README: all listed values are machine-learned estimates of what the stated method would give and should not be cited as calculations or measurements. Some random noise has been added.

In the estimated HSE06 description of one Mn atom in place of a host Zn atom in the first coordination shell of a single Cl atom replacing S in zinc-blende ZnS (remark: all defects neutral), the defect-defect binding energy is 0.69 eV.
The binding energy (cost of moving the two defects far apart, all species neutral) obtained with estimated HSE06 for interstitial Mn and the Si-on-Zr substitution in adjacent positions in the HfZrO4 (Pc) lattice is 2.25 eV.
When the B interstitial paired with C substituting for Sn at nearest-neighbour distance in litharge-type SnO is treated with estimated HSE06, the pair binding energy (energy of the isolated neutral defects minus that of the neutral pair) is 2.4 eV.
The defect-defect binding energy that estimated HSE06 assigns to the nearest-neighbour configuration of P substituting for O and an interstitial C atom in rutile TiO2 (remark: all defects neutral) is 0.8 eV.
Estimated pair binding energy (neutral charge states, negative if unbound) for the nearest-neighbour configuration of the F-on-S substitution and a vacancy on the Zn sublattice in zinc-blende ZnS (estimated HSE06): about 3.82 eV.
For cubic BN containing interstitial H and P occupying one B site as nearest neighbours, estimated HSE06 gives the neutral-state binding energy as 1.8 eV.
